Estimates, from a fitted model

For each compound: ML-estimated stiffness coefficient C11 [GPa]; ML-estimated volume per atom [Å³/atom]; ML-estimated highest optical phonon frequency [cm⁻¹]
Hf4 Ru6 Sb4 Yb3 is 219 19.1 251
As3 La1 is 116 24 230
F2 is 6.3 15.2 1108
Ge0.75Si0.25C is 410 11.6 872
CdSb1.6As0.4O6 is 253 12.3 763
Ga3 Gd1 is 121 19.5 217
Ag5 Ce2 Ga2 Rh1 is 119 19.8 211
ordered K0.5Rb0.5F is 62 21 204
cubic Mg0.75Cd0.25Se [F-43m] is 63 26 294
Cr1 Tl2 is 59 23 152
cubic Fe0.81Ni0.19 [Fm-3m] is 175 12.0 298
As2 O13 Si1 Zn6 is 148 12.1 1008
Tb3Ti2Cd2 is 101 24 197
Se2.4Li0.6Tl is 34.7 26 327
F3 Tl1 Zn1 is 127 14.2 400
Pt0.99Au0.01 is 347 15.1 191
Ge3 Sr2 is 87 26 223
Sr0.188Fe0.752O is 241 11.6 609
Ir0.93Co0.07O2 is 364 10.6 783
Ta2Se5 is 54 23 275
Ti0.87In0.13 is 167 17.9 277
As1 In3 Te3 is 52 33 208
Nb3 Sb7 Zr3 is 179 22 247
Mg0.9Mn0.1O2K2 is 83 17.8 558
Cs3 N1 is 19.0 44 281
Ba0.8Sr0.2IF is 59 28 269
Be3 Ni1 is 250 8.5 696
Cd1 Cs1 I3 is 24.2 42 154
CrAg3ClS4 is 56 22 471
Au22 Ce3 Si6 is 157 18.4 291
Cl1 Cu1 F1 is 61 16.5 518
Mn2.43Fe0.47Ca0.12Al1.97Rh0.01Si3O12 is 307 9.8 1010